Estimates, from a fitted model

For each compound: ML-estimated lattice constant a [Angstrom]; ML-estimated shear modulus [GPa]; ML-estimated incompressibility [GPa]; ML-estimated volume per atom [Å³]
GaGeTe3 (R-3) 7.10 16 35.2 30
LaGa$_3$Au (I4/mmm, No. 139) 4.374 40 88 20
TbSbIr (P-62m) 7.48 55 129 21
CeSiPt$_2$ (P6$_2$22, No. 180) 5.057 41 133 19.1
Mg$_3$BiC (P6$_3$/mmc, No. 194) 4.577 44 67 18.5
Eu$_2$Ag$_6$P$_5$ (I4/mmm, No. 139) 4.521 30 66 19.5
Sn$_{0.4}$Al$_{0.6}$ (Fm$\bar{3}$m, No. 225) 8.24 25 57 23
Rb$_4$V$_6$Te$_3$Ca$_{24}$ (R$\bar{3}$c, No. 167) 8.89 11 19.1 39
Er$_{0.99}$Mn$_{0.01}$CuSb$_2$ (P4/nmm, No. 129) 4.234 28 74 22
O$_2$RbTl (R$\bar{3}$m, No. 166) 3.508 32 85 16.7
TlInTe$_{1.89}$Al$_{0.15}$ (I4/mcm, No. 140) 9.27 14 20.9 32
NdBi$_3$B$_4$O$_{12}$ (R32, No. 155) 10.46 37 87 12.7
BiH$_3$ (P$\bar{3}$c1, No. 165) 6.249 7.5 13.6 16.0
C14 LuTc$_2$ 5.908 46 186 17.8
Sr$_3$DyCrO$_6$ (R$\bar{3}$c, No. 167) 8.58 71 127 14.2
Mn$_3$Cu$_{0.13}$Ge$_{0.87}$N$_{0.86}$ (Pm$\bar{3}$m, No. 221) 4.410 74 131 12.0
La$_{0.95}$Tm$_{0.05}$CdAl (P$\bar{6}$2m, No. 189) 7.86 33 58 26
ScCo$_6$Ge$_6$ (P6/mmm, No. 191) 5.110 100 168 13.3
P$_{0.8}$Sb$_{0.2}$H$_6$AuC$_4$N$_2$F$_6$ (Pa$\bar{3}$, No. 205) 10.12 5.3 11.9 11.9
NaCo0.1Ni0.9O2.06 (P63/mmc) 3.135 57 113 10.2
Dy$_4$IrNi (F$\bar{4}$3m, No. 216) 10.36 23 73 24
TbCuSeF (P4/nmm, No. 129) 3.948 37 83 17.2
Cs2NaGaF6 (R-3m) 7.48 18 33.5 17.3
RbIn$_4$Co$_4$B$_{12}$O$_{28}$ (P$\bar{4}$3m, No. 215) 8.78 80 184 9.5